Compound & Symmetry & Case & Method & Remark & Result \\
\hline
La4FeN & C2/m & - & ML-r²SCAN & - & predicted energy band gap 0.00 eV \\
Si0.1875Ge0.8125/Si0.6875Ge0.3125 on Si0.25Ge0.75(001) & - & - & ML-HSE06 with spin–orbit coupling & this method failed a lab check & conduction band step from Si0.1875Ge0.8125 to Si0.6875Ge0.3125 -0.49 eV \\
Zn2FeGa3O8 (10-17) surface & R-3m & from the bulk band edges & ML-r²SCAN+U & - & ionization energy 6.61 eV \\
SiO2(101) [I-42d] with an YNi2(111) [Fd-3m] overlayer & - & - & ML-r²SCAN+rVV10 with HSE06 band edges & this method failed a lab check & E_c − E_F at the interface 2.22 eV \\
NdMn3Si2Ni2Ir (0 0 1) surface & P4/nmm & - & ML-r²SCAN & - & surface formation energy 1.66 J m-2 \\
K3RbBi2Cl10O40 & C2 & at T = 300 K & ML-r²SCAN & - & lattice thermal conductivity without isotope scattering 0.53 W/m-K \\
crystalline W3MoN4 on amorphous HfO2 with 2 O/nm² between them & - & - & ML-r²SCAN & a learned potential made the glass; this method failed a lab check & effective workfunction Φ_eff 4.54 eV \\
Pb6CdTeO10 (1 0 1) surface & I4_1/a & - & ML-r²SCAN & - & ionization energy 5.23 eV \\